{"formula": "YCPd (2L)", "xc": "ML-r2SCAN+rVV10", "remark": "this method failed a lab check", "work of adhesion [J/m²]": 0.418}
{"formula": "CoSe (2L)", "xc": "ML-r2SCAN+rVV10", "remark": "this method failed a lab check", "work of adhesion [J/m²]": 0.380}
{"formula": "bilayer La2PI2", "xc": "ML-r2SCAN+rVV10", "remark": "this method failed a lab check", "work of adhesion [J/m²]": 0.207}
{"formula": "Zn3Al2Se6 (2L)", "xc": "ML-r2SCAN+rVV10", "remark": "this method failed a lab check", "work of adhesion [J/m²]": 0.311}
{"formula": "bilayer Mo2FeBr10", "xc": "ML-r2SCAN+rVV10", "remark": "this method failed a lab check", "work of adhesion [J/m²]": 0.224}
{"formula": "Sb3Se4 (2L)", "xc": "ML-r2SCAN+rVV10", "remark": "this method failed a lab check", "work of adhesion [J/m²]": 0.335}
{"formula": "CoCl2O3Br2 (2L)", "xc": "ML-r2SCAN+rVV10", "remark": "this method failed a lab check", "work of adhesion [J/m²]": 0.233}
{"formula": "WFeCl5 (2L)", "xc": "ML-r2SCAN+rVV10", "remark": "this method failed a lab check", "work of adhesion [J/m²]": 0.214}